cadmium selenide (CdSe) (P63mc, No. 186), Br_Se; ML-HSE06 (remark: further charges may be stable); transition level above valence band (+1/0): 1.58 eV
C32H28N2S4 (P-1, No. 2), N_H; ML-r2SCAN with HSE06 band edges (remark: further charges may be stable); transition level above valence band (+1/0): 0.17 eV
GeSi7 (P-43m, No. 215), P_Ge; ML-r2SCAN with HSE06 band edges (remark: further charges may be stable); transition level above valence band (+1/0): 0.93 eV
ZnGa2O4 (I-4), B on Zn's site; ML-HSE06 (remark: further charges may be stable); transition level above valence band (+1/0): 3.92 eV
Sr2Ca3P10O30 (P32, No. 145), Vac_O; ML-HSE06 (remark: further charges may be stable); transition level above valence band (+1/0): 2.46 eV
HfZr3O8 (P1), Nb on Hf's site; ML-HSE06 (remark: further charges may be stable); transition level above valence band (+1/0): 3.68 eV
Al2AsP (P-4m2), interstitial As; ML-r2SCAN with HSE06 band edges (remark: further charges may be stable); transition level above valence band (+1/0): 1.13 eV
Mg7Cd3O10 (P4/nmm, No. 129), F_O; ML-HSE06 (remark: further charges may be stable); transition level above valence band (+1/0): 2.42 eV
Ga2GeO5 (Cmcm), N on O's site; ML-HSE06 (remark: further charges may be stable); transition level above valence band (+1/0): 1.16 eV
Ca2Al4Zn4Se9SO26 (P1, No. 1), Vac_O; ML-DD-RSH-CAM (remark: further charges may be stable); transition level above valence band (+1/0): 2.82 eV
ZnMoTeO6 (P21212, No. 18), Al_Zn; ML-DD-RSH-CAM (remark: further charges may be stable); transition level above valence band (+1/0): 3.97 eV
Ge2TeSe (R3m, No. 160), I_Se; ML-HSE06 (remark: further charges may be stable); transition level above valence band (+1/0): 0.35 eV
Be2ZnSe3 (Imm2), interstitial Be; ML-r2SCAN+rVV10 with HSE06 band edges (remark: further charges may be stable); transition level above valence band (+1/0): 2.46 eV
Sb2AsS2 (C2/m, No. 12), F_S; ML-r2SCAN+rVV10 with HSE06 band edges (remark: further charges may be stable); transition level above valence band (+1/0): 0.62 eV
Ba2Ga6O11 (Pnnm, No. 58), Mn_Ga; ML-HSE06 (remark: further charges may be stable); transition level above valence band (+1/0): 1.87 eV
C8H8BrNO (P-1, No. 2), vanadium at the H position; ML-HSE06 (remark: further charges may be stable); transition level above valence band (+1/0): 2.00 eV